## NaGaI4 (P21/c)
ML-r2SCAN meta-GGA results
conduction-band density-of-states effective mass: 2.28 m0

## MgTiWO6 (P3)
ML-r2SCAN meta-GGA results
conduction-band density-of-states effective mass: 8.8 m0

## Rb2NpPuS4 (P2/m)
ML-r2SCAN+rVV10 results
conduction-band density-of-states effective mass: 6.7 m0

## triclinic Si10H9SN2O3 (P-1, no. 2)
ML-r2SCAN+rVV10 results
conduction-band density-of-states effective mass: 3.1 m0

## C9H20F2O4Ti (P-1)
ML-r2SCAN+rVV10 results
conduction-band density-of-states effective mass: 26.0 m0

## orthorhombic ThAgRbTe3 (Cmcm, no. 63)
ML-r2SCAN+rVV10 results
conduction-band density-of-states effective mass: 1.46 m0

## monoclinic PuYCs2Se4 (P2/m, no. 10)
ML-r2SCAN+rVV10 results
conduction-band density-of-states effective mass: 8.3 m0

## orthorhombic Pd2GeO6 (Pnnm, no. 58)
ML-r2SCAN meta-GGA results
conduction-band density-of-states effective mass: 1.91 m0

## monoclinic KO2F2 (C2/m, no. 12)
ML-r2SCAN+rVV10 results
conduction-band density-of-states effective mass: 11.3 m0

## triclinic In3CrFr2F14 (P1, no. 1)
ML-r2SCAN meta-GGA results
conduction-band density-of-states effective mass: 0.58 m0

## tetragonal Ba4GeTe5 (I4, no. 79)
ML-r2SCAN+rVV10 results
conduction-band density-of-states effective mass: 1.01 m0

## triclinic Pb3CdZn2Tl6Br18 (P1, no. 1)
ML-r2SCAN+rVV10 results
conduction-band density-of-states effective mass: 1.72 m0